Properties predicted by machine learning for real and hypothetical materials.

ML-r2SCAN with HSE06's shift run on amorphous AgSbSe (atomic ratio Ag:Sb:Se = 32:32:36) (remark: a learned potential made the glass; this method failed a lab check) finished: estimated Tauc gap = 0.6 eV
ML-r2SCAN with HSE06's shift run on amorphous GaGeSbTe (atomic ratio Ga:Ge:Sb:Te = 12:15:23:50) (remark: a learned potential made the glass; this method failed a lab check) finished: estimated Tauc gap = 0.6 eV
ML-r2SCAN with HSE06's shift run on amorphous Al55Zr29La16 oxynitride with 13% N (remark: a learned potential made the glass; this method failed a lab check) finished: estimated Tauc gap = 4.4 eV
ML-r2SCAN with HSE06's shift run on amorphous InSbSe (atomic ratio In:Sb:Se = 14:29:57) (remark: a learned potential made the glass; this method failed a lab check) finished: estimated Tauc gap = 1.2 eV